Neural-network predictions for known or invented materials (not calculations)

Calculations on DyYF$_6$ (space group P321, no. 150) (temperature: 300) with ML-r2SCAN+rVV10 yield a mean lattice thermal conductivity with one isotope of each element at 300 K by the Boltzmann equation in r2SCAN of 2.33 W/(m K).
With ML-r2SCAN+rVV10, we obtain for WOsSeO$_3$ (space group P3m1, no. 156) (300 K) an isotopically pure lattice thermal conductivity of 57 W/(m K).
With ML-r2SCAN, we obtain for Rb$_2$Cs$_{12}$O$_7$ (space group P1, no. 1) (temperature: 300) a mean lattice thermal conductivity with one isotope of each element at 300 K by the Boltzmann equation in r2SCAN of 0.43 W/(m K).
With ML-r2SCAN, we obtain for Al$_2$SiTe (space group I$\bar{4}$2d, no. 122) a mean lattice thermal conductivity with one isotope of each element at 300 K by the Boltzmann equation in r2SCAN of 17.3 W/(m K).